Formula	Symmetry	System	Functional	Remark	Result
Ga₂ScGeAs₃S₇	I-42d, #122	-	ML-hybrid DFT (HSE06)	-	optical permittivity ε_opt 6.87
Sb₂S₃	P-1, #2	oxygen replacing antimony (O_Sb)	ML-hybrid DFT (HSE06)	further charges may be stable	(0/-) level relative to the valence band maximum 0.90 eV
amorphous As28Ge17S36Te19	-	-	ML-r2SCAN+rVV10	a learned potential made the glass	energy of formation from the elements -0.08 eV per atom
Mo₂NdHoN₆	P2₁/m, #11	-	ML-r2SCANh	-	static k value 19.0
Ta₂Al₂BeO₉	Cc, #9	-	ML-DFT (r2SCAN)	-	hole effective mass m_p* 3.4 m_0
CoMgO₃(013)	Pnma, #62	from the bulk band edges	ML-hybrid DFT (HSE06)	-	IP 7.67 eV
Ba2Ge	Pnma	Nd on Ba's site	ML-r2SCAN with HSE06 band edges	further charges may be stable; 4f levels left out	(+/0) level relative to the valence band maximum 0.32 eV
ScCuBaS₃	Cmcm, #63	sulfur monovacancy (V_S)	ML-DD-RSH-CAM	further charges may be stable	(+/0) level relative to the valence band maximum 1.83 eV
LuPO3	R-3	Lu migration by the interstitial mechanism, charge: 1, path: the easiest	ML-r2SCAN on a learned potential's paths	-	migration barrier 1.71 eV
single-layer molybdenum diselenide supported on zirconium carbide (100)	-	-	ML-r2SCAN+rVV10	-	unrelaxed W_sep 0.56 J/m²
Sc₄AsSe₃(201)	Cmmm, #65	-	ML-DFT (r2SCAN)	-	γ_surf 0.56 J/m²
InCdTeI(11-20)	R3m, #160	-	ML-r2SCAN+rVV10	-	γ_surf 0.28 J/m²
Sr11In3Al4	Fm-3m	-	ML-DFT (r2SCAN)	-	intraband plasma frequency 1.31 eV
melt-quenched amorphous CoYSiB (atomic ratio Co:Y:Si:B = 58:9:22:11)	-	-	ML-DFT (r2SCAN)	a learned potential made the glass	density ρ 6.87 g/cc
GaNi5	R3m	-	ML-DFT (r2SCAN)	-	bulk modulus K 204 GPa
amorphous Ge0.9Dy0.1O1.95 on GaN	-	-	ML-r2SCAN with hybrid band edges	a learned potential made the glass; this method failed a lab check; 4f levels left out	conduction band offset (CBO, Ge₀.₉Dy₀.₁O₁.₉₅ minus GaN) 1.00 eV
Ti₂Pd₃ on top of InAlAs₂ (001)	-	-	ML-DFT (r2SCAN)	-	interfacial energy 0.41 J/m²
SnOHBr	P-42₁c, #114	-	ML-hybrid DFT (HSE06)	-	optical permittivity ε_opt 4.64
GaPd₃Ca₂Ge₄	P-4m2, #115	-	ML-DFT (r2SCAN)	-	bulk modulus K 93 GPa
NbPd₃ (112) deposited on zirconium trisulfide (001)	-	-	ML-r2SCAN+rVV10 with HSE06 band edges	this method failed a lab check	barrier height Φ_Bn 0.21 eV
La₃Te₂S₆	I4/mmm, #139	-	ML-DFT (r2SCAN)	-	intraband plasma frequency 4.80 eV
thallium (0001)/calcium zirconate (001)	-	-	ML-r2SCAN+rVV10 with HSE06 band edges	-	barrier height Φ_Bn 1.81 eV
CdEuO2	C2/m	(021) surface	ML-DFT (r2SCAN)	-	γ_surf 0.63 J/m²
zincblende MgTe	-	thulium replacing magnesium (Tm_Mg)	ML-r2SCAN+rVV10 with HSE06 band edges	further charges may be stable; 4f levels left out	(0/-) level relative to the valence band maximum 3.18 eV
HfRb₂F₆	P-3m1, #164	-	ML-DFT (r2SCAN)	-	hole effective mass m_p* 16.4 m_0
potassium tantalate/sodium niobate heterojunction, strained to NaTa₀.₅Sb₀.₅O₃ (001)	-	-	an ML model of a dielectric-dependent hybrid with spin–orbit coupling	this method failed a lab check	conduction band offset of NaNbO₃ with respect to KTaO₃ -0.28 eV
zirconium monohydride on top of SiGe (110)	-	-	ML-r2SCAN with HSE06 band edges	this method failed a lab check	barrier height Φ_Bn 0.57 eV
Co7Ge	Cmcm	Co and Ge on each other's sites, charge: 0	ML-DFT (r2SCAN)	-	swap energy ΔE_swap for two nearby atoms -0.07 eV
InNi₂O₄(111)	Fd-3m, #227	-	ML-DFT (r2SCAN)	-	work function Φ 4.22 eV
Au₂Hg₉Sn₃Rb₂S₁₈	I-42m, #121	-	ML-DFT (r2SCAN)	-	formation energy per atom -0.38 eV per atom
ZnY3	P63/mmc	(20-21) surface	ML-DFT (r2SCAN)	-	work function Φ 3.22 eV
TlLi₂AsS₄(111)	I-42m, #121	-	ML-DFT (r2SCAN)	-	IP 5.52 eV